K2LaTbPo2Se2 (P3) by ML-r2SCAN+rVV10 shifted to the HSE06 gap → onset of direct absorption at 1 per μm 2.49 eV
BaAu2Te2 (I4_1/amd) by ML-r2SCAN+rVV10 shifted to the HSE06 gap → onset of direct absorption at 1 per μm 2.12 eV
Fr2Y2TiSe6 (C2/m) by ML-r2SCAN+rVV10 shifted to the HSE06 gap → onset of direct absorption at 1 per μm 1.94 eV
In3Sb2Te3AsSe6 (P3m1) by ML-r2SCAN shifted to the HSE06 gap+SOC → onset of direct absorption at 1 per μm 0.77 eV
Sr2Cu2CoScO7 (Ima2) by ML-r2SCAN+U shifted to the HSE06 gap → onset of direct absorption at 1 per μm 3.00 eV
NaCdCoF5 (P-1) by ML-r2SCAN+U shifted to the HSE06 gap → onset of direct absorption at 1 per μm 5.27 eV
Ba24Cr7MoO48 (Cm) by ML-r2SCAN shifted to the HSE06 gap → onset of direct absorption at 1 per μm 1.87 eV
C3H6LiBrN4 (Pnma) by ML-r2SCAN+rVV10 shifted to the HSE06 gap → onset of direct absorption at 1 per μm 5.89 eV
TlSb(PO4)2 (P-3m1) by ML-r2SCAN+U shifted to the HSE06 gap → onset of direct absorption at 1 per μm 5.24 eV
La2HfTe5 (Pnma) by ML-r2SCAN+rVV10 shifted to the HSE06 gap → onset of direct absorption at 1 per μm 1.21 eV
CsCu2H3Pb2Se3O11 (C2/m) by ML-r2SCAN shifted to the HSE06 gap → onset of direct absorption at 1 per μm 3.90 eV
K7Mo3O13 (P1) by ML-r2SCAN+U shifted to the HSE06 gap → onset of direct absorption at 1 per μm 3.96 eV
Cs4Au2BiSi (Amm2) by ML-r2SCAN+rVV10 shifted to the HSE06 gap → onset of direct absorption at 1 per μm 1.39 eV
Ca3Be3Te2O12 (Ia-3d) by ML-r2SCAN shifted to the HSE06 gap → onset of direct absorption at 1 per μm 5.69 eV
K4SiMo4O16 (I4_1/a) by ML-r2SCAN shifted to the HSE06 gap → onset of direct absorption at 1 per μm 5.48 eV
HgZn2S3 (Cc) by ML-r2SCAN shifted to the HSE06 gap → onset of direct absorption at 1 per μm 2.13 eV